Machine-learning estimates, not calculations

* orthorhombic V3B4 (001)/cubic BeS (100) interface: estimated r2SCAN+rVV10 (remark: this method failed a lab check: work of separation) ideal work of separation 2.38 J m-2
* hexagonal PtSn (10-11)/hexagonal Pt2Ge (10-10) interface: estimated r2SCAN+rVV10 ideal work of separation 2.74 J m-2
* bcc K (100)/bcc Na (110) interface: estimated r2SCAN+rVV10 ideal work of separation 0.28 J m-2
* I4mm BaSrTi2O6(110) [perovskite (100)] on I-42m Ag2ZnSnS4(001): estimated r2SCAN+rVV10 ideal work of separation 0.81 J m-2
* Pm-3m ThTe(111) on P63/mmc C(0001): estimated r2SCAN+rVV10 ideal work of separation 1.09 J m-2
* P63/mmc Ti3Al(10-10) on I4/mmm TiGa3(101): estimated r2SCAN+rVV10 ideal work of separation 3.78 J m-2
* rhombohedral Pt2Te3 (0001)/cubic Mo3Ge (100) interface: estimated r2SCAN+rVV10 ideal work of separation 2.19 J m-2
* F-43m ErNiSb(110) on F-43m YNiBi(110): estimated r2SCAN+rVV10 ideal work of separation 2.8 J m-2
* Fm-3m ScSe(100) on I4/mmm MoSi2(001): estimated r2SCAN+rVV10 ideal work of separation 1.87 J m-2
* Fm-3m Pt(100) on R-3m Sr3P2O8(0001): estimated r2SCAN+rVV10 (remark: this method failed a lab check: work of separation) ideal work of separation 0.65 J m-2
* orthorhombic HfSi (001)/cubic LaSn3 (110) interface: estimated r2SCAN+rVV10 ideal work of separation 2.02 J m-2
* L12 VIr3 (100)/hexagonal SrPd5 (10-10) interface: estimated r2SCAN+rVV10 ideal work of separation 4.72 J m-2
* rhombohedral LiRhO2 (0001)/hexagonal GaS (0001) interface: estimated r2SCAN+rVV10 ideal work of separation 0.36 J m-2
* P-62m TaN(10-10) on Fddd TiGe2(010): estimated r2SCAN+rVV10 ideal work of separation 2.97 J m-2
* cubic TaC (100)/tetragonal MgF2 (110) interface: estimated r2SCAN+rVV10 (remark: this method failed a lab check: work of separation) ideal work of separation 0.9 J m-2
* Fm-3m Ag(110) on R-3c Ni3C(10-14): estimated r2SCAN+rVV10 ideal work of separation 2.94 J m-2
* Cr (110) coating on OsO2 (110): estimated r2SCAN+rVV10 (remark: this method has passed no lab check, and failed one on pairs that react) ideal work of separation 3.97 J m-2
* fcc Cu (111)/zinc-blende ZnTe (111)B interface: estimated r2SCAN+rVV10 (remark: this method failed a lab check: work of separation) ideal work of separation 1.04 J m-2
* α-V2C (110)/cubic HfRu (110) interface: estimated r2SCAN+rVV10 ideal work of separation 4.15 J m-2
* P6/mmm YB2(11-20) on Fm-3m Au(100): estimated r2SCAN+rVV10 ideal work of separation 2.86 J m-2
* Pm-3m YMg(100) on P4/nmm BaHCl(001): estimated r2SCAN+rVV10 (remark: this method failed a lab check: work of separation) ideal work of separation 0.52 J m-2
* cubic YSe (100)/orthorhombic YGe3 (001) interface: estimated r2SCAN+rVV10 ideal work of separation 1.59 J m-2
* orthorhombic Nb3B4 (001)/cubic RbCl (100) interface: estimated r2SCAN+rVV10 (remark: this method failed a lab check: work of separation) ideal work of separation 0.45 J m-2
* tetragonal Ta3B2 (111)/rhombohedral MoS2 (0001) interface: estimated r2SCAN+rVV10 (remark: this method failed a lab check: work of separation) ideal work of separation 1.36 J m-2